# Neural-network predictions for known or invented materials (not first-principles results)

Within ML-r2SCAN with HSE06's shift, amorphous Si76Hf19Zr5 oxide (remark: a learned potential made the glass; this method failed a lab check) is found to have an estimated Tauc bandgap E_g of 6.15 eV.
non-crystalline Si₀.₇₂Ca₀.₂₈O₁.₅₄₆N₀.₁₁₆ was studied in ML-r2SCAN with HSE06's shift (remark: a learned potential made the glass; this method failed a lab check), where its estimated Tauc bandgap E_g equals 6.19 eV.